ML-r2SCAN gives Mg5Pt11Ge2 (space group P4/mmm) a plasma frequency ωp of 3.80 eV.
ML-r2SCAN predicts that the CdZnTe2(001)–La3Sn7 interface has an areal energy density of the interface of -0.44 J/m².
ML-r2SCAN+rVV10 gives Ba4As2Te (space group P-4) a conduction-band effective mass of 0.60 m₀.
ML-r2SCAN gives Lu3Ag2Ga4 (space group C2/m, no. 12) a predicted energy gap of 0.00 eV.
ML-r2SCAN predicts that TlAgF4(100) surface (space group P4/mmm, no. 123) has a surface energy per unit area of 0.43 J/m².
ML-HSE06 gives Zr2Ta6O19 (space group P6_3/mcm, no. 193) a predicted energy gap of 4.55 eV.
ML-r2SCAN predicts that ordered KBa0.75Ca0.25AlSe3(100) surface (space group P2, no. 3) has a surface energy per unit area of 0.36 J/m².
an ML model of the study of adsorption in HSE06 (starting from r2SCAN's structures) predicts that ordered Hf1.2Ti1.8Cd2B4(010) surface (space group Cmce, no. 64) has a HSE06 adsorption energy of OH of 0.23 eV.
ML-r2SCAN gives Sr4Sb2O9 (space group P-1, no. 2) a conduction-band effective mass of 0.46 m₀.
ML-r2SCAN+rVV10 predicts that As42Sb9Te49 glass (at.%) (remark: a learned potential made the glass) has a modulus of elasticity of 20.6 GPa.
ML-r2SCAN+rVV10 predicts that CuAl(11-2) (C2/m)/Ca5P3O12F(0001) (P6_3/m) (remark: this method failed a lab check) has a work of interfacial separation of 0.83 J/m².
ML-HSE06 with spin–orbit coupling predicts that the In0.3125Ga0.6875As0.1875Sb0.8125–InAlAs (In content 31.25%) heterointerface on GaSb(001) (remark: this method failed a lab check) has a VBO (In0.3125Ga0.6875As0.1875Sb0.8125 − In0.3125Al0.6875As) of 0.67 eV.
ML-r2SCAN gives the interface between LaGa and a-Al2O3 (remark: a learned potential made the glass; this method failed a lab check) an effective metal work function of 3.35 eV.
ML-r2SCAN gives BaRh2In2 (space group Fddd, no. 70) a heat of formation of -0.55 eV per atom.
ML-r2SCAN+U gives Tl2MgCrF6 (space group I4/mmm, no. 139) a conduction-band effective mass of 0.57 m₀.
ML-r2SCAN+rVV10 with HSE06 band edges predicts that single-layer PtS2 in contact with Cu(110) (remark: this method failed a lab check) has an electron injection barrier of 0.99 eV.